Machine-learning estimates

1. a-Ti21.9Si9.4Y2.4O66.3: ML-hybrid DFT (HSE06) (remark: a learned potential made the glass) predicted band gap including tail states 4.16 eV
2. Mg(0001) on KTaO3(110): ML-r2SCAN+rVV10 (remark: this method failed a lab check) separation work 0.95 J m⁻²
3. Ca4(CN2)N2 (space group Pnma): ML-hybrid DFT (HSE06) predicted band gap 2.68 eV
4. a-La36.5Y3.4Zr2.1O46.5N11.6: ML-r2SCAN+rVV10 (remark: a learned potential made the glass) formation energy -3.17 eV atom⁻¹
5. Mg4Zr12C3N13 (space group I-43m): ML-DFT (r2SCAN) rigidity modulus 171 GPa
6. NaLaTa2O7 (space group Imma): ML-DFT (r2SCAN) ε_∞ (r2SCAN) 4.49
7. Ca2Pt3ZnGe4 (space group P-4m2): ML-DFT (r2SCAN) K_0 109 GPa
8. Cs2Y2Pt2Se3S2 (space group C2/m): ML-DFT (r2SCAN) K_0 41.3 GPa